To the reader: each result here is what a machine-learned model estimates the named functional would give, not a calculation or measurement. Some random noise has been added.

Within the ML-r2SCAN approximation, the minimum segregation energy (interface minus semiconductor interior, at the most favourable site) for vanadium at an interstitial site located at the Ge(001)/TiN boundary (remark: an idealized interface) takes the value -2.84 eV.
ML-HSE06 puts the binding energy (drop in energy from two distant neutral defects to one neutral pair) for a defect pair in MoS2 (P63/mmc) with the H interstitial next to the Hf interstitial at 0.91 eV.
The binding energy (cost of moving the two defects far apart, all species neutral) for Cu at a site normally held by Ga as a nearest neighbour of As at a site normally held by P in zinc-blende GaP, according to ML-HSE06, is 0.4 eV.
The predicted segregation energy (minimum dopant energy over interface sites minus its energy within the semiconductor) for the Au_i defect located at the Ge(001)/Bi boundary (remark: an idealized interface), using ML-r2SCAN, is -2.20 eV.
The ML-r2SCAN result for the segregation energy (final minus initial energy as the dopant leaves the semiconductor interior for the best interface site) of substitutional C at the boundary between Si(111) and a film of La (remark: an idealized interface) is -1.0 eV.
Turning to a single Si atom replacing Ge at the interface of Mo3Ge on Ge(111) (remark: an idealized interface), the ML-r2SCAN best-site segregation energy (interface minus semiconductor interior) amounts to -0.67 eV.
Question: For Be occupying one Ge site at the interface that Ge(001) forms with Pd (remark: an idealized interface), what is the interfacial dopant segregation energy in ML-r2SCAN? Answer: about -0.9 eV.
